Machine-learning estimates, not calculations

estimated r2SCAN+rVV10 gives P4/mmm MnIr(101)/P6₃/mmc SrAgP(101̄0) (remark: this method failed a lab check: work of separation) a W_sep of 1.8 J/m2.
estimated r2SCAN+rVV10 gives I4/mcm Hf₂Si(101)/Pm3̄m TbZn(110) a W_sep of 2.8 J/m2.
estimated r2SCAN+rVV10 gives I4/mmm Hf₃Te₂(001)/R3̄c Ni₃C(011̄2) a W_sep of 1.5 J/m2.
estimated r2SCAN+rVV10 gives Cmcm ZrSi₂(021)/Pm3̄m TbZn(111) a W_sep of 2.6 J/m2.
estimated r2SCAN+rVV10 gives Pnma PdSi(101)/P6₃/m Nb₃S₄(112̄0) a W_sep of 1.3 J/m2.
estimated r2SCAN+rVV10 gives Pm3̄m ZrRh₃(110)/Fm3̄m Ni(110) a W_sep of 3.9 J/m2.
estimated r2SCAN+rVV10 gives Fd-3m NdPt2(100) on P63/mmc Ta2GaC(0001) a W_sep of 4.2 J/m2.
estimated r2SCAN+rVV10 predicts that P6₃/mmc Tm(0001)/R32 Ni₃Se₂(101̄1) has a W_sep of 3.1 J/m2.
estimated r2SCAN+rVV10 predicts that P6̄m2 GaSe(0001)/R3̄m RbLuSe₂(101̄4) has a W_sep of 0.3 J/m2.
estimated r2SCAN+rVV10 gives P4/mbm Nb₃B₂(111)/Pnma Co₂Si(101) a W_sep of 5 J/m2.
estimated r2SCAN+rVV10 predicts that I4/mcm CoSn₂(110)/I4̄2d MgGeP₂(101) (remark: this method failed a lab check: work of separation) has a W_sep of 1.3 J/m2.
estimated r2SCAN+rVV10 predicts that the B-terminated ScB₂(0001)/Al(001) interface (remark: this method has passed no lab check, and failed one on pairs that react) has a W_sep of 3.9 J/m2.